Surrogate-model predictions for materials that may not exist (not first-principles results)

With ML-r2SCAN, we obtain for a-ZrO2 covered by Cr3Ir (remark: a learned potential made the glass; this method failed a lab check) an EWF of 4.25 eV.
With ML-r2SCAN, we obtain for a-HfSiO4 covered by crystalline W3Ag (remark: a learned potential made the glass; this method failed a lab check) an EWF of 4.33 eV.
With ML-r2SCAN, we obtain for a-ZrO2 covered by Zr3Ni (remark: a learned potential made the glass; this method failed a lab check) an EWF of 3.69 eV.
Calculations on a-Al2O3 covered by crystalline Mo3NbN4 with ML-r2SCAN (remark: a learned potential made the glass; this method failed a lab check) yield an EWF of 3.59 eV.
With ML-r2SCAN, we obtain for a-ZrO2 covered by largely disordered Ni3Mo, interfacial oxygen 7 nm⁻² (remark: a learned potential made the glass; this method failed a lab check) an EWF of 4.87 eV.
Calculations on a-ZrO2 covered by Co3Al, interfacial oxygen 2 nm⁻² with ML-r2SCAN (remark: a learned potential made the glass; this method failed a lab check) yield an EWF of 4.23 eV.
With ML-r2SCAN, we obtain for a-Al2O3 covered by NbAl (remark: a learned potential made the glass; this method failed a lab check) an EWF of 3.85 eV.
With ML-r2SCAN, we obtain for a-ZrO2 covered by CrOs (remark: a learned potential made the glass; this method failed a lab check) an EWF of 4.27 eV.
With ML-r2SCAN, we obtain for crystalline Zr3MoN4 on amorphous HfO2 (remark: a learned potential made the glass; this method failed a lab check) an EWF of 3.48 eV.
With ML-r2SCAN, we obtain for a-HfO2 covered by LuW, interfacial oxygen 2 nm⁻² (remark: a learned potential made the glass; this method failed a lab check) an EWF of 3.41 eV.
Calculations on a-Al2O3 covered by crystalline Nb3TiN4 with ML-r2SCAN (remark: a learned potential made the glass; this method failed a lab check) yield an EWF of 3.77 eV.
Calculations on a-ZrO2 covered by CrHf with ML-r2SCAN (remark: a learned potential made the glass; this method failed a lab check) yield an EWF of 3.72 eV.
Calculations on a-ZrO2 covered by crystalline HfVN2, interfacial oxygen 2 nm⁻² with ML-r2SCAN (remark: a learned potential made the glass; this method failed a lab check) yield an EWF of 3.80 eV.
With ML-r2SCAN, we obtain for Hf3Y on amorphous ZrO2 (remark: a learned potential made the glass; this method failed a lab check) an EWF of 3.62 eV.
With ML-r2SCAN, we obtain for a-HfSiO4 covered by CoTa (remark: a learned potential made the glass; this method failed a lab check) an EWF of 4.19 eV.
Calculations on BeHf on amorphous ZrO2 with 4.5 O/nm² between them with ML-r2SCAN (remark: a learned potential made the glass; this method failed a lab check) yield an EWF of 3.57 eV.